MgRh2 (space group P63/mmc), Rh–Mg antisite pair, charge: 0 by ML-r2SCAN meta-GGA => formation energy of a pair of neighbouring anti-site defects 1.43 eV
CuSeO3 (space group Pnma), Se and Cu on each other's sites, charge: 0 by ML-r2SCAN meta-GGA => formation energy of a pair of neighbouring anti-site defects 3.12 eV
In3SbS6 (space group P21/m), In–Sb antisite pair, charge: 0 by ML-r²SCAN+rVV10 => formation energy of a pair of neighbouring anti-site defects 1.00 eV
strontium metaniobate (space group Cmc21), Sr–Nb antisite pair, charge: 0 by ML-r2SCAN meta-GGA => formation energy of a pair of neighbouring anti-site defects 3.92 eV
Ga2IrO5 (space group Pnnm), Ga–Ir antisite pair, charge: 0 by ML-r2SCAN meta-GGA => formation energy of a pair of neighbouring anti-site defects 0.84 eV
Ge5MnRh6 (space group Cmmm), Ge and Mn on each other's sites, charge: 0 by ML-r2SCAN meta-GGA => formation energy of a pair of neighbouring anti-site defects 0.46 eV
VOsIrZn (space group F-43m), Os–Zn antisite pair, charge: 0 by ML-r2SCAN meta-GGA => formation energy of a pair of neighbouring anti-site defects 0.67 eV
Mg2Sc2W2O11 (space group P-1), Sc–Mg antisite pair, charge: 0 by ML-r2SCAN meta-GGA => formation energy of a pair of neighbouring anti-site defects 0.34 eV
Al4Fe3Re3C2 (space group P-3m1), Al and Re on each other's sites, charge: 0 by ML-r2SCAN meta-GGA => formation energy of a pair of neighbouring anti-site defects 1.52 eV
TiCoAl5 (space group P4/mmm), Co–Al antisite pair, charge: 0 by ML-r2SCAN meta-GGA => formation energy of a pair of neighbouring anti-site defects 1.64 eV
YRuSi (space group Pnma), Ru–Si antisite pair, charge: 0 by ML-r2SCAN meta-GGA => formation energy of a pair of neighbouring anti-site defects 2.36 eV
Ba5S4 (space group I4/m), S–Ba antisite pair, charge: 0 by ML-r2SCAN meta-GGA => formation energy of a pair of neighbouring anti-site defects 5.49 eV
BaMnSbF (space group P4/nmm), Mn–Sb antisite pair, charge: 0 by ML-r2SCAN meta-GGA => formation energy of a pair of neighbouring anti-site defects 5.20 eV
RuRh3 (space group R-3m), Rh–Ru antisite pair, charge: 0 by ML-r2SCAN meta-GGA => formation energy of a pair of neighbouring anti-site defects -0.10 eV
Ag2AsPSe4 (space group P1), Ag and Se on each other's sites, charge: 0 by ML-r²SCAN+rVV10 => formation energy of a pair of neighbouring anti-site defects 1.70 eV
InGa3O6 (space group P-1), Ga–In antisite pair, charge: 0 by ML-r2SCAN meta-GGA => formation energy of a pair of neighbouring anti-site defects 0.10 eV
CdAlON (space group Pmc21), Al–Cd antisite pair, charge: 0 by ML-r2SCAN meta-GGA => formation energy of a pair of neighbouring anti-site defects 1.76 eV
Ca3Al2Si2 (space group Immm), Al and Si on each other's sites, charge: 0 by ML-r2SCAN meta-GGA => formation energy of a pair of neighbouring anti-site defects 0.56 eV
hafnium titanate (space group P-1), Hf–Ti antisite pair, charge: 0 by ML-r2SCAN meta-GGA => formation energy of a pair of neighbouring anti-site defects 0.17 eV
ZnP2 (space group C2/c), Zn and P on each other's sites, charge: 0 by ML-r2SCAN meta-GGA => formation energy of a pair of neighbouring anti-site defects 2.70 eV
GaSb (space group F-43m), Sb and Ga on each other's sites, charge: 0 by ML-r2SCAN meta-GGA => formation energy of a pair of neighbouring anti-site defects 2.22 eV
La2GaAl2Si (space group P-6m2), Al–Si antisite pair, charge: 0 by ML-r2SCAN meta-GGA => formation energy of a pair of neighbouring anti-site defects 0.22 eV
Ag6SbAsS6 (space group R3), Ag and As on each other's sites, charge: 0 by ML-r²SCAN+rVV10 => formation energy of a pair of neighbouring anti-site defects 1.14 eV
Gd3BiO3 (space group C2/m), Bi–Gd antisite pair, charge: 0 by ML-r2SCAN meta-GGA => formation energy of a pair of neighbouring anti-site defects 5.53 eV